- Y4AlAt5 (C2/m): ML-DFT-PBEsol K0 23.9 GPa
- SiC (F-43m), substitutional oxygen on the carbon site (OC): ML-DFT-HSE06 (remark: further charges may be stable) (0/+) donor level above the valence band 2.08 eV
- BaPdAu11 (C2/m), (11-2) surface: ML-r2SCAN+rVV10 E_vac − EF 4.56 eV
- melt-quenched amorphous 74.9HfO2–22.6GeO2–2.6Ta2O5 (mol%): ML-r2SCAN+rVV10 (remark: a learned potential made the glass) formation energy E_f -3.24 eV per atom